Estimates for ideal, clean interfaces

With ML-estimated r2SCAN+rVV10, we obtain for R-3m TlSbTe2(0001) on C2221 Y3TaO7(110) a work of separation W_sep of 0.33 J/m^2.
Calculations on TiN(100) on top of BaSnO3(110) with ML-estimated r2SCAN+rVV10 (remark: this method failed a lab check: work of separation) yield a work of separation W_sep of 2.28 J/m^2.
With ML-estimated r2SCAN+rVV10, we obtain for Ga2Te5(121) on top of SiSe2(010) a work of separation W_sep of 0.19 J/m^2.
With ML-estimated r2SCAN+rVV10, we obtain for V3S(110) on top of Ra(110) a work of separation W_sep of 1.4 J/m^2.